# Values estimated by a neural network for real and hypothetical materials

Nd2Cu(SO4)2(TeO3)2 [P-1]; ML-r2SCANh; E_form -2.01 eV per atom
potassium magnesium zinc selenide (K₂MgZn₂Se₄) [C2/m, no. 12], (1 0 0) face; ML-r2SCAN+rVV10; surface energy 0.46 J m⁻²
β-Al0.25In0.25Ga1.5O3/β-Al1.5Ga0.5O3 on β-Al0.5In0.5GaO3(−201); an ML model of a dielectric-dependent hybrid + SOC (remark: this method failed a lab check); barrier height for electrons going from the first layer to the second layer 0.97 eV
Th₃Zr₃SiAg₂HgSe₂₂ [P2, no. 3]; ML-r2SCAN+rVV10; effective mass (holes) 1.85 m₀